Surrogate-model predictions

{"formula": "ordered Hf0.5Zr0.5O2", "sg": "Pc, no. 7", "case": "C–B defect pair (CO–BZr), alloy in an ordered configuration", "xc": "estimated HSE", "complex binding energy (energy cost of separating the pair) for E_F at midgap [eV]": 4.08}